formula, symmetry, system, functional, remark, defect formation energy at mid-gap [eV]
InP, F-43m, "Ru on In's site, in the growth that favours it most", ML-r²SCAN+rVV10 with HSE06 band edges, further charges may be stable, 2.49